Estimates for ideal, clean interfaces

| Compound | Theory | Remark | Result |
|---|---|---|---|
| RhSi(110) (FeSi structure) covered by Na(110) | ML-r2SCAN+rVV10 | this method has passed no lab check, and failed one on pairs that react | separation work 1.6 J m-2 |
| P4/mmm CuAu(110) on P21/m ZrTe3(001) | ML-r2SCAN+rVV10 | - | ideal work of separation (W_sep) 1.1 J m-2 |
| hexagonal BN(0001) with a cubic RuAl(110) overlayer | ML-r2SCAN+rVV10 | this method failed a lab check: work of separation | ideal work of separation (W_sep) 0.5 J m-2 |
| Pd(001) on NiSi(210) (MnP structure) | ML-r2SCAN+rVV10 | this method has passed no lab check, and failed one on pairs that react | separation work 4 J m-2 |
| orthorhombic InBr(010) with a cubic BeSe(100) overlayer | ML-r2SCAN+rVV10 | - | ideal work of separation (W_sep) 0.4 J m-2 |
| tetragonal BaO₂(001) with a monoclinic ZrSe₃(001) overlayer | ML-r2SCAN+rVV10 | - | ideal work of separation (W_sep) 0.4 J m-2 |
| Li₃PO₄(110) (lithiophosphate structure) covered by Pb(111) | ML-r2SCAN+rVV10 | this method failed a lab check: a work of adhesion's change between two substrates | separation work 0.3 J m-2 |
| hexagonal KSnAs(10-10) with a tetragonal SrHCl(001) overlayer | ML-r2SCAN+rVV10 | - | ideal work of separation (W_sep) 0.3 J m-2 |
| monoclinic LuNbO₄(110) with a cubic RbCaF₃(100) overlayer | ML-r2SCAN+rVV10 | - | ideal work of separation (W_sep) 1.2 J m-2 |
| Pm-3m VIr3(111) on C2/c ZnSiO3(100) | ML-r2SCAN+rVV10 | this method failed a lab check: work of separation | ideal work of separation (W_sep) 1.7 J m-2 |
| Pm-3m Mg3NF3(100) on R-3m CuAlO2(01-12) | ML-r2SCAN+rVV10 | - | ideal work of separation (W_sep) 1.4 J m-2 |
| trigonal Ta₂C(10-10) with an α-V₂C(010) overlayer | ML-r2SCAN+rVV10 | - | ideal work of separation (W_sep) 5.9 J m-2 |
| tetragonal MgH₂(110) with a rock-salt LiF(100) overlayer | ML-r2SCAN+rVV10 | - | ideal work of separation (W_sep) 0.5 J m-2 |
| A15 Nb₃Au(111) with a trigonal SiTe₂(0001) overlayer | ML-r2SCAN+rVV10 | - | ideal work of separation (W_sep) 3.1 J m-2 |
| CsCl-type NdZn(100) with a cubic HfN(100) overlayer | ML-r2SCAN+rVV10 | - | ideal work of separation (W_sep) 2.1 J m-2 |
| Al₂O₃(100) (β-gallia structure) covered by Sr(111) | ML-r2SCAN+rVV10 | this method failed a lab check: a work of adhesion's change between two substrates | separation work 0.4 J m-2 |
| rhombohedral RbTmO₂(0001) with a rhombohedral Ba₃As₂O₈(0001) overlayer | ML-r2SCAN+rVV10 | - | ideal work of separation (W_sep) 0.6 J m-2 |
| tetragonal CuInS₂(110) with a trigonal CaZn₂P₂(0001) overlayer | ML-r2SCAN+rVV10 | - | ideal work of separation (W_sep) 0.6 J m-2 |
| cubic TiNiSn(110) with a cubic ZnSe(110) overlayer | ML-r2SCAN+rVV10 | - | ideal work of separation (W_sep) 2 J m-2 |
| WSi-terminated W₅Si₃(110) (W5Si3 structure) covered by Rh(001) | ML-r2SCAN+rVV10 | this method has passed no lab check, and failed one on pairs that react | separation work 5.7 J m-2 |
| tetragonal AlInP₂(112) [zincblende (110)] with a rhombohedral SrCN₂(01-12) overlayer | ML-r2SCAN+rVV10 | - | ideal work of separation (W_sep) 1.1 J m-2 |
| hexagonal Ru(10-11) with a tetragonal TiSb₂(112) overlayer | ML-r2SCAN+rVV10 | - | ideal work of separation (W_sep) 3.7 J m-2 |
| Pm-3n W(110) on Pnnm Zr2Se(100) | ML-r2SCAN+rVV10 | - | ideal work of separation (W_sep) 2.8 J m-2 |
| monoclinic Ag₂SiS₃(10-1) with a hexagonal WSe₂(0001) overlayer | ML-r2SCAN+rVV10 | - | ideal work of separation (W_sep) 0.3 J m-2 |